Values estimated by a neural network for real and hypothetical materials (not simulated directly)

Crystal & Space group & Case & Theory & Remark & Result \\
\hline
AgZn2AlSe4 & I-42m & Li on Zn's site, in the growth that favours it most & ML-r2SCAN with HSE06 band edges & further charges may be stable & midgap formation energy 0.0 eV \\
SrLa2O4 & C2/m, No. 12 & substitutional H on the O site, growth conditions giving the lowest defect formation energy & ML-r2SCAN+rVV10 with HSE06 band edges & further charges may be stable & midgap formation energy -0.4 eV \\
BeGeAsP & Cc & Fe on Ge's site & an ML model of the study of a defect (r2SCAN, against HSE06's band edges) & further charges may be stable & defect formation energy at mid-gap under the most favorable growth conditions 1.5 eV \\
digallium trisulfide (Ga2S3) & R-3c, No. 167 & substitutional As on the S site, growth conditions giving the lowest defect formation energy & ML-r2SCAN with HSE06 band edges & further charges may be stable & midgap formation energy 1.1 eV \\